Machine-learning estimates, not calculations

| compound | case | theory | remark | result |
|---|---|---|---|---|
| baddeleyite-type HfO2 | nearest-neighbour configuration of the Hf vacancy and an extra Mn atom between lattice sites | surrogate HSE06 | - | binding energy (positive if they attract) (v_Hf(-4) + Mn_i(+2) → v_Hf–Mn_i(-2)) 4.67 eV |
| 4H-SiC | 1NN complex of Sc on the Si sublattice with substitutional Bi on the C site | ML-HSE06 | shallow levels aren't counted | E(+1/0) − E_VBM 0.89 eV |